Q: What does ML-r2SCAN+U give for the strontium copper iron oxide Sr₃CuFe₂O₈ (space group Pmm2)?
A: The shear modulus is 74 GPa.

Q: What does ML-r2SCAN give for BiRaCsTeO₆ (space group R3̄m)?
A: The shear modulus is 60 GPa.